Approximate values from a learned model for known or invented materials.

Within ML-r²SCAN+rVV10 with HSE06 band edges, I41/a CaZnF4(001) on Fm-3m BaTe(100) is found to have an Ev(CaZnF₄) - Ev(BaTe) of -5.22 eV. Within ML-DFT-r2SCAN, glassy 83Ta₂O₅–17B₂O₃ (mol%) (remark: a learned potential made the glass) is found to have a static dielectric constant ε0 of 16.4. Ti₁₂Mn₄Al₁₀Ga₅Fe₂ (I-4m2) was studied in ML-DFT-r2SCAN, where its plasma energy ħω_p equals 1.61 eV. C₁₆H₂₄Nb₆O₁₀ (P1) was studied in ML-r²SCAN+rVV10, where its effective mass of electrons equals 9.7 m0. Sc2Ag3AuAl4 (P-4m2) was studied in ML-DFT-r2SCAN, where its G-modulus equals 32.9 GPa. Within ML-r²SCAN with HSE06's shift, glassy Si₀.₅B₀.₃₇Al₀.₁₃O₀.₆₃₄N₀.₇₄₄ (remark: a learned potential made the glass; this method failed a lab check) is found to have a predicted Tauc band gap of 4.96 eV. Within ML-r²SCAN+rVV10 with HSE06 band edges, Ni₂B (101) (I4/mcm) on C (100) (Fd-3m) (remark: this method failed a lab check) is found to have a φBn of 4.44 eV. a Sr₂Ge (010) (Pnma)/SrO (100) (Fm-3m) junction was studied in ML-r²SCAN+rVV10 (remark: this method failed a lab check), where its work of separation equals 0.70 J/m².